Estimates from a network trained on simulations for real and hypothetical materials

Formula	Symmetry	Functional	Mean electron mass [m_e]
O8H18N2NiS2	Pc, monoclinic	ML-r2SCAN+rVV10	23.9
SrMo2O5(SeO3)2	P-1, triclinic	ML-r2SCAN+rVV10	5.9